Surrogate-model predictions

Crystal  Space group  System  Theory  Remark  Result
GeO2  -  -1 state of interstitially diffusing Al, α-quartz  ML-r2SCAN  -  diffusion barrier 1.55 eV
wurtzite GaN  -  C_N-Cr_i complex  surrogate HSE06  shallow levels aren't counted  location of ε(+1/0) above the valence band edge 2.44 eV
α-quartz SiO2  -  silver substituting for silicon next to scandium in place of one silicon atom  ML-HSE06  -  binding energy (positive if they attract) (Ag_Si(+1) + Sc_Si(0) → Ag_Si–Sc_Si(+1)) 1.37 eV
bixbyite Y2O3  -  complex of substitutional boron on the yttrium sublattice and chlorine on the oxygen site  ML-HSE06  -  binding energy (attraction positive) for B_Y(0) + Cl_O(0) → B_Y–Cl_O(0) 1.86 eV
bulk hexagonal BN  -  Cl on N's site next to Ga on B's site  ML-predicted HSE06  -  energy lowering upon pairing, Cl_N(+2) + Ga_B(0) → Cl_N–Ga_B(+2) 0.84 eV
3C-SiC  -  extra, interstitial Be atom beside Ag replacing a Si atom  surrogate HSE06  -  binding energy of the pair in charge state 0 3.27 eV
β-Si3N4  P63/m  single Nb atom replacing Si immediately neighbouring the Zr_Si substitutional defect  ML-estimated HSE06  shallow levels aren't counted  transition level for -1/-2 relative to the VBM 4.76 eV
orthorhombic Si2N2O  -  S_N-Ti_Si pair  ML-predicted HSE06  -  binding energy (positive if they attract) (between neutral defects) 2.38 eV
hafnon, HfSiO4  -  carbon at a silicon site next to lanthanum on the hafnium site  ML-predicted HSE06  -  reaction energy gain for C_Si(+2) + La_Hf(0) → C_Si–La_Hf(+2) 0.85 eV
zinc-blende SiGe  -  complex of Sb replacing a Si atom and a Cu_i interstitial, an ordered alloy  ML-HSE06  shallow levels aren't counted  energy of the +2/0 transition above the valence band top 0.62 eV
bixbyite In2O3  -  mobile interstitial Te in the +6 charge state  ML-r2SCAN  -  hopping barrier for long-range diffusion 2.2 eV
BeO  P63mc  Be-site Ge with an adjacent Be vacancy in the -2 charge state, wurtzite  estimated r2SCAN  -  rate-limiting migration barrier 2.23 eV
monoclinic HfO2  -  substitutional Ni on the Hf site paired with the In_Hf substitutional defect at nearest-neighbour distance  surrogate HSE06  -  fixed-charge binding energy (q = +1) 0.58 eV
MgO  Fm-3m  I_O-V_O pair with charge +1, rock-salt  ML-predicted HSE06  -  diffusion barrier 4.61 eV
zinc-blende GaAs  -  Mg_Ga substitution paired with a N atom at an interstitial site  surrogate HSE06  -  complex binding energy for total charge -2 -0.06 eV
α-Al2O3  -  complex of a silicon atom occupying an aluminum site and a Cr_i interstitial  ML-estimated HSE06  shallow levels aren't counted  +2/+1 level, VBM-referenced 4.69 eV